ML-r²SCAN predicts that Fe(H2PO4)3 in R3c has an electronic permittivity of 2.63.
ML-r²SCAN and HSE06 gives Ba2CuO2Cl2 in I4/mmm an electronic permittivity of 3.86.
ML-r²SCAN and PBEsol+U gives La2TeO5 in C2/m an electronic permittivity of 4.37.
ML-r²SCAN gives MgZnTe2 in P3m1 an electronic permittivity by r2SCAN of 6.25.